Compound; Functional; Remark; Separation work [J/m²]
Fm-3m LaSe(100) on I4/mcm Mo5Si3(110), fit 2; ML-r²SCAN+rVV10; this method failed a lab check; 2.01